Estimated by a model fitted to DFT

crystal, space group, case, method, remark, result
diamond cubic Si, Fd-3m, Nb on Si's site next to Pd on Si's site, surrogate HSE06, shallow levels aren't counted, (+/0) thermodynamic transition level above the valence band edge 0.51 eV
alpha-quartz SiO2, -, O-C pair (O_i–C_i), estimated HSE06, shallow levels aren't counted, (-/2-) thermodynamic transition level above the valence band edge 6.48 eV
HfZrO4, Pc, "Mg on Hf's site next to Re on Hf's site, an ordered alloy", ML-HSE06, shallow levels aren't counted, (4-/5-) thermodynamic transition level above the valence band edge 5.36 eV
wurtzite GaN, P63mc, vacancy-Sb pair (VGa–SbGa), estimated HSE06, shallow levels aren't counted, (0/-) thermodynamic transition level above the valence band edge 1.62 eV
N2 O1 Si2, Cmc21, vacancy-O pair (VO–ON), ML-estimated HSE06, shallow levels aren't counted, (3+/+) thermodynamic transition level above the valence band edge 0.54 eV
diamond-cubic Ge, Fd-3m, B on Ge's site next to O on Ge's site, ML-predicted HSE06, shallow levels aren't counted, (0/-) thermodynamic transition level above the valence band edge 0.59 eV
4H-SiC, P63mc, N-F pair (N_i–F_Si), surrogate HSE06, shallow levels aren't counted, (0/-) thermodynamic transition level above the valence band edge 2.24 eV
zinc blende GaAs, F-43m, C-In pair (C_i–In_Ga), ML-HSE06, shallow levels aren't counted, (0/-) thermodynamic transition level above the valence band edge 1.1 eV
bixbyite In2O3, -, Ti-N pair (TiIn–NO), surrogate HSE06, shallow levels aren't counted, (3+/2+) thermodynamic transition level above the valence band edge 1.17 eV
wurtzite AlN, P63mc, vacancy-Na pair (VAl–NaAl), ML-estimated HSE06, shallow levels aren't counted, (0/-) thermodynamic transition level above the valence band edge 1.93 eV
InGaZnO4, P2/m, "Ga on O's site next to Nb on In's site, an ordered alloy", ML-estimated HSE06, shallow levels aren't counted, (3+/2+) thermodynamic transition level above the valence band edge 1.53 eV
Hf1 O2, Pca21, Y-S pair (YHf–SO), ML-estimated HSE06, shallow levels aren't counted, (+/-) thermodynamic transition level above the valence band edge 2.22 eV